Formula  Symmetry  Method  Poisson's ratio ν
SrAl12O19  P63mc  ML-r2SCAN  0.246